Crystal, Space group, System, Theory, Remark, Result
Pb₈Au, "I4/mmm, No. 139", -, ML-DFT (r2SCAN), -, formation enthalpy 0.0 eV atom⁻¹
Ir(111)–1L-ZrSe₂ interface, -, -, ML-r2SCAN+rVV10 with HSE06 band edges, this method failed a lab check, n-type Schottky barrier height 0.5 eV
Ni2Te3O8, C2/c, -, ML-r2SCAN+U, -, formation enthalpy -1.2 eV atom⁻¹
Sr₃Al₂SnSi, "Imm2, No. 44", -, ML-DFT (r2SCAN), -, ħω_p 2.3 eV
"Re₃Os gate electrode on Al₂O₃, with 7 O/nm² at the interface", -, -, ML-DFT (r2SCAN), a learned potential made the glass, unrelaxed interfacial separation energy per unit area 1.6 J m⁻²
YB₂/Ge(110) interface, -, -, ML-r2SCAN with HSE06 band edges, this method failed a lab check, n-type Schottky barrier height 0.5 eV
Be3Ti on amorphous HfO2 with 2 O/nm² between them, -, -, ML-DFT (r2SCAN), a learned potential made the glass; this method failed a lab check, effective workfunction Φ_eff 3.7 eV
CuWO4, P2/c, "O migration by the vacancy mechanism, charge: -2, path: the easiest", ML-HSE06 on a learned potential's paths, -, barrier height for migration 1.0 eV
"SiO₂–Al₂O₃–La₂O₃ glass (83.7 mol% SiO₂, 8.7 mol% Al₂O₃, 7.6 mol% La₂O₃)", -, -, ML-r2SCAN+rVV10, a learned potential made the glass, mass density 2.9 g cm⁻³
BaNi₂Ge, "R3̄m, No. 166", -, ML-hybrid DFT (HSE06), -, predicted energy gap 0.0 eV
YNi/BAs(001) interface, -, -, ML-r2SCAN with HSE06 band edges, this method failed a lab check, n-type Schottky barrier height 1.1 eV
FeZr on amorphous HfO2, -, -, ML-DFT (r2SCAN), a learned potential made the glass; this method failed a lab check, effective workfunction Φ_eff 3.5 eV
Li2ZnF4, Pnma, -, ML-DFT (r2SCAN), -, valence-band hole effective mass 5 mₑ
Ag2Ga2SeS3, C2, "Zn on Ga's site, in the growth that favours it most", ML-r2SCAN with HSE06 band edges, further charges may be stable, formation energy with the Fermi level at midgap 0.3 eV
"Er₅Si₃/Si(111) interface, with O segregation", -, -, ML-r2SCAN with HSE06 band edges, this method failed a lab check; 4f levels left out, n-type Schottky barrier height 0.3 eV
BInO2, R-3m, (0001) surface, an ML model of the study of adsorption in HSE06+D4 (starting from r2SCAN's structures), -, OH adsorption energy (HSE06+D4) 1.0 eV